# Approximate values from a learned model

Q: What does ML-r2SCAN+U give for TiFeLi2O4 [#62]?
A: The m_h* is 17.8 mₑ.

Q: What does ML-r2SCAN+rVV10 give for amorphous Hf88W12 oxide (remark: a learned potential made the glass)?
A: The Young's modulus is 125 GPa.

Task: estimate the ML-r²SCAN result for PtPd6Li(111) [#225].
Answer: ΔE_ads(CH3) at the r²SCAN level 0.43 eV

Q: What does ML-PBE0 give for SnWO4 [I41/a]?
A: The static dielectric constant κ is 36.9.

Q: What does ML-r²SCAN give for PdYSi [#62]?
A: The estimated VBM–CBM gap is 0.00 eV.

Q: What does ML-HSE06 + SOC give for the AlAsP (P content 6.25%)–ZnSe heterointerface, (001) orientation, at the in-plane lattice constant of GaAs (remark: this method failed a lab check)?
A: The ΔE_c (second layer relative to the first layer) is -0.12 eV.

Q: What does ML-r²SCAN give for Cr2TiZr6 [#189]?
A: The plasma energy is 2.30 eV.

Task: estimate the ML-r²SCAN result for Ti6Pd7B16 [Fm-3m].
Answer: estimated VBM–CBM gap 0.00 eV